compound & space group & method & remark & result \\
\hline
Y$_{8}$InSe$_{4}$ & I4/m & ML-r²SCAN+rVV10 & - & v$_{t}$ 2.53 km/s \\
Sr$_{2}$BaO$_{3}$ & Pnma & ML-DFT (r2SCAN) & - & binding energy of the electron polaron 154 meV \\
CdBi2MnO6 & R3 & ML-r²SCAN shifted to the HSE06 gap & - & ideal PCE at 0.5 μm absorber thickness (direct transitions only) 5.1 % \\
Fe$_{13}$(P$_{6}$O$_{12}$)$_{2}$(OH)$_{14}$ & P-1 & ML-r²SCAN+U+rVV10 & - & saturation magnetization 0.023 T \\
Ba2ThHfO6 & I4/m & ML-DFT (r2SCAN) & - & polaronic electron mass 1.35 m_e \\
Sr$_{4}$Ti$_{5}$Ge$_{4}$O$_{22}$ & C2/m & ML-DFT (r2SCAN) & - & lattice vibrational free energy at 100 K 68.1 meV/atom \\
iridium (001) coating on zinc metatitanate (10−14) (ilmenite structure) & - & ML-r²SCAN+rVV10 & this method failed a lab check & Young's contact angle 124 deg \\
Sr$_{2}$PdGe$_{2}$ & C2/m & ML-DFT (r2SCAN) & - & single-crystal elastic constant C44 30.3 GPa \\
SrIn$_{2}$Si$_{2}$ & P-3m1 & ML-DFT (r2SCAN) & - & θ$_{Debye}$ 283 K \\
LaTiPtAs2 & I-4m2 & ML-DFT (r2SCAN) & - & magnetic moment per atom 0.004 μ_B/atom \\
C19H12INO & P21 & ML-r²SCAN+rVV10 shifted to the HSE06 gap & - & direct-transition absorption coefficient α(589 nm) 0.0 per μm \\
HfZrGa$_{6}$Co$_{8}$ & P-31m & ML-DFT (r2SCAN) & - & N(E$_{F}$) 0.332 per eV per atom \\
SrBr2·2H2O & C2/c & ML-DFT (r2SCAN) & - & polaronic electron mass 0.67 m_e \\
CuPdPSe$_{2}$ & Cmc2$_{1}$ & ML-DFT (r2SCAN) & probably metallic, and in good metals electrons carry most of the heat & κ$_{L}$,min 0.736 W/(m K) \\
NaInMo$_{2}$O$_{8}$ & Pnma & ML-r²SCAN shifted to the HSE06 gap & - & direct-transition absorption onset at α = 1 × 10⁴ cm⁻¹ 5.24 eV \\
NaSr$_{3}$NbO$_{6}$ & R-3c & ML-hybrid DFT (HSE06) & - & estimated min. direct gap 5.03 eV \\